Rough figures, taken from calculations and perturbed at random.

When orthorhombic ZrTe$_{5}$(010) on tetragonal Ti$_{4}$O$_{5}$(100) is treated with approximate r2SCAN+rVV10, the work of separation W$_{sep}$ is about 1.42 J/m².
The value we adopt for the approximate r2SCAN+rVV10 work of separation W$_{sep}$ of cubic NbC(100) on rhombohedral MgCN$_{2}$(01$\bar{1}$2) (remark: this method failed a lab check: work of separation) is about 0.61 J/m².
[approximate r2SCAN+rVV10] The work of separation W$_{sep}$ for I41/amd Mo2N(101) on P63/mmc CuAlO2(11-20) (remark: this method failed a lab check: work of separation) is about 2.25 J/m².
For cubic V$_{3}$Sn(100) on hexagonal TaSi$_{2}$(10$\bar{1}$1), the work of separation W$_{sep}$ at the approximate r2SCAN+rVV10 level of theory is 4.4 J/m².
Property: work of separation W$_{sep}$; system: hexagonal VP(10$\bar{1}$0) on rock-salt ErAs(100); approximate r2SCAN+rVV10 value: 0.57 J/m².
Going by approximate r2SCAN+rVV10, the work of separation W$_{sep}$ for the Bi(0001)/orthorhombic perovskite-type CaSnO$_{3}$(001) interface (remark: this method failed a lab check: a work of adhesion's change between two substrates) should be 0.30 J/m².
The table lists the approximate r2SCAN+rVV10 work of separation W$_{sep}$ for P-4m2 InGaAs2(100) [zincblende (110)] on I-42d SiO2(100) as about 1.23 J/m².
The approximate r2SCAN+rVV10 value of the work of separation W$_{sep}$ for W(110) on ZrN(110) (rock salt structure) is 4.24 J/m².
For the work of separation W$_{sep}$ of tetragonal Zr$_{3}$GeO$_{8}$(001) on cubic C(100), approximate r2SCAN+rVV10 yields 3.49 J/m².
For β-Mo$_{2}$N(001) on pyrite-type CuS$_{2}$(100), we find the approximate r2SCAN+rVV10 work of separation W$_{sep}$ to be 2.48 J/m².
Evaluating the work of separation W$_{sep}$ for the Mg(0001)/Mn5Si3-type Ti$_{5}$Si$_{3}$(10$\bar{1}$0) interface with approximate r2SCAN+rVV10 gives about 2.2 J/m².
We consider C2/m TaAs2(20-1) on I-42d MgGeAs2(110) (remark: this method failed a lab check: work of separation), for which the approximate r2SCAN+rVV10 work of separation W$_{sep}$ is 1.85 J/m².
In the approximate r2SCAN+rVV10 description of cubic MgAg(100) on ZrSi2-type HfGe$_{2}$(010), the work of separation W$_{sep}$ is 2.79 J/m².
The predicted work of separation W$_{sep}$ for P-31m Ta2N(0001) on P-3m1 NiTe2(0001), using approximate r2SCAN+rVV10, is about 2.01 J/m².
Note that the approximate r2SCAN+rVV10 work of separation W$_{sep}$ for monoclinic XeF$_{3}$(010) on hexagonal CdS(10$\bar{1}$0) is 0.10 J/m².
Entry for cubic PbS(100) on tetragonal Sr$_{2}$TiO$_{4}$(001): approximate r2SCAN+rVV10 work of separation W$_{sep}$ = 0.76 J/m².
With the approximate r2SCAN+rVV10 functional, the work of separation W$_{sep}$ for CsCl-type LiTl(100) on rhombohedral CrGeTe$_{3}$(0001) (remark: this method failed a lab check: work of separation) works out to 1.17 J/m².
